These notes report only estimates from a machine-learned model of what the named methods would give, not calculations or measurements. Some random noise has been added.

In this work, the relaxed work of separation (impurity left on the energetically preferred surface) for the Sb(0001)/Mo-terminated cubic perovskite-type SrMoO3(001) stack with Cl at 2.00 monolayer coverage between the layers (remark: this method has passed no lab check, and failed one on pairs that react) at the ML-predicted r2SCAN+rVV10 level is 1.4 J/m^2.
Q: What is the ML-predicted r2SCAN+rVV10 relaxed work of adhesion for the interface between Bi(0001) and CuAl2-type Ta2Si(101) containing 1.29 ML of Cl (remark: this method has passed no lab check, and failed one on pairs that react)? A: about 0.5 J/m^2.
The ML-predicted r2SCAN+rVV10 relaxed separation energy per unit area for the Rh(111)/rock salt-type VN(001) stack with Al impurities at 4.3e14 cm⁻² between the layers (remark: this method has passed no lab check, and failed one on pairs that react) is about 2.26 J/m^2.
Note on the Pt(111)-on-Ga2O3(100) (β-gallia type) interface carrying Cl at 9.5 atoms per nm² (remark: this method failed a lab check: a work of adhesion's change between two substrates): relaxed work of separation (cost per unit area of detaching the film, with the impurity on the more favourable face) with ML-predicted r2SCAN+rVV10 is about 0.4 J/m^2.
We report the ML-predicted r²SCAN impurity-modified work of separation for an interface holding 1.3e15 atoms/cm² of N between Li(110) and Si3N4(0001) (α-silicon nitride type) (remark: not checked against measurements) as 0.6 J/m^2.
We report the ML-predicted r2SCAN+rVV10 relaxed interfacial work of separation for the interface between W(110) and cubic perovskite-type SrMoO3(110) containing 9.0e14 S atoms per square centimetre (remark: this method has passed no lab check, and failed one on pairs that react) as 0.6 J/m^2.
Density functional theory with ML-predicted r²SCAN puts the work of adhesion (energy per area to part the interface into relaxed surfaces, leaving the impurity where the energy is lower) for β-YF3-type YF3(001) covered first with 8.0 atoms of C per square nanometre and then with Ti(0001) (remark: not checked against measurements) at 1.7 J/m^2.
Evaluating the relaxed separation work (lower of the values for leaving the impurity on the film or on the substrate) for K2NiF4-type Sr2TiO4(001) covered first with C at an areal density of 8.9 nm^-2 and then with Ag(111) (remark: not checked against measurements) with ML-predicted r²SCAN gives about 0.7 J/m^2.
Estimated relaxed film-substrate work of separation for the Bi(0001)/molybdenum disilicide-type MoSi2(101) interface after the addition of a sheet density of 8.3e14 B atoms per cm² (remark: this method has passed no lab check, and failed one on pairs that react) (ML-predicted r2SCAN+rVV10): about 0.7 J/m^2.
For Na(110) on fluorite-type SrF2(111) with S at 1 monolayer coverage between them (remark: not checked against measurements), the ML-predicted r²SCAN relaxed interfacial work of separation is about 0.4 J/m^2.
Estimated relaxed work of separation (impurity left on the energetically preferred surface) for the TiAl(101)/orthorhombic perovskite-type CaZrO3(001) interface after the addition of Mn at 0.86 monolayer coverage (remark: not checked against measurements) (ML-predicted r²SCAN): 1.8 J/m^2.
ML-predicted r²SCAN interfacial work of separation (both surfaces relaxed, impurity retained by the one that binds it more strongly) for a layer of Sn(100) on a substrate of rhenium diboride-type ReB2(11-20) with 8.0 atoms of S per square nanometre sandwiched between them (remark: not checked against measurements): about 0.5 J/m^2.
According to ML-predicted r2SCAN+rVV10, the relaxed separation work for a layer of Ni(001) on a substrate of O-terminated delafossite-type PtCoO2(0001) with 6.3e14 atoms/cm² of H sandwiched between them (remark: this method has passed no lab check, and failed one on pairs that react) equals 2.85 J/m^2.
The ML-predicted r2SCAN+rVV10 relaxed separation energy per unit area for the Cr(110)/rock salt-type NaCl(001) interface with 10.8 atoms of Cl per square nanometre (remark: this method failed a lab check: a work of adhesion's change between two substrates) is 0.4 J/m^2.
